# ML estimates (not first-principles results)

We ran ML-r2SCAN on Ni2ZnGe (Fm-3m) and found that its ΔHf is -0.21 eV/atom.

When Au2S6ScZr2 (P-31m, #162) is calculated with ML-r2SCAN, the ΔHf is -1.36 eV/atom.

We ran ML-r2SCAN+rVV10 on AlFeO5Sn (P6_3mc, #186) and found that its ΔHf is -2.22 eV/atom.

When CuMoO6Te (P-42_1m, #113) is calculated with ML-r2SCAN+U, the ΔHf is -1.40 eV/atom.

When AsIrMg2 (Ia-3, #206) is calculated with ML-r2SCAN, the ΔHf is -0.42 eV/atom.

When AgBi2O4 (P4/ncc, #130) is calculated with ML-r2SCAN, the ΔHf is -0.91 eV/atom.

We ran ML-r2SCAN+rVV10 on Br4Ca9Cu8O16Y (Cmmm, #65) and found that its ΔHf is -2.18 eV/atom.

We ran ML-r2SCAN on Pd7MnGa2 (I4/mmm) and found that its ΔHf is -0.50 eV/atom.